Values estimated by a neural network for possibly hypothetical materials (not calculations):

[ML-r2SCAN] InPt₂Mg₃Sr₃ in C2/m: wavelength of the dip in reflectivity = 436 nm
[ML-r2SCAN] V6MoRh in Cmmm: wavelength of the dip in reflectivity = 427 nm
[ML-r²SCAN+rVV10] ZrLaSe₃ in Cmcm: wavelength of the dip in reflectivity = 678 nm
[ML-r2SCAN] InPtMg₂ in P2₁/m: wavelength of the dip in reflectivity = 488 nm
[ML-r2SCAN] InAgCaSr in F4̄3m: wavelength of the dip in reflectivity = 659 nm
[ML-r2SCAN] Sn₂PdMgSr in I4̄m2: wavelength of the dip in reflectivity = 663 nm
[ML-r2SCAN] IrSn₆Mn₁₄Ta₆ in Cmm2: wavelength of the dip in reflectivity = 453 nm
[ML-r2SCAN] GaZn₁₁Be in C2/m: wavelength of the dip in reflectivity = 584 nm
[ML-r2SCAN] Au₉PdSn₂Al₃Sc₁₂ in R3̄m: wavelength of the dip in reflectivity = 493 nm
[ML-r2SCAN] In₅PtCa in P4/mmm: wavelength of the dip in reflectivity = 482 nm
[ML-r2SCAN] Co3In in Pm-3n: wavelength of the dip in reflectivity = 450 nm
[ML-r2SCAN] Ni₁₆Ga₄Zn₁₂YLa₇ in P4̄m2: wavelength of the dip in reflectivity = 473 nm
[ML-r2SCAN] WCrPt6 in P4/mmm: wavelength of the dip in reflectivity = 599 nm
[ML-r2SCAN] Rh₃NiGa₂InBa₅ in P6̄m2: wavelength of the dip in reflectivity = 560 nm
[ML-r2SCAN] PdIr₃Sc₄ in P4/mmm: wavelength of the dip in reflectivity = 409 nm
[ML-r2SCAN] SrCa₄Co₂As₄Ir₃O₇ in Pm: wavelength of the dip in reflectivity = 526 nm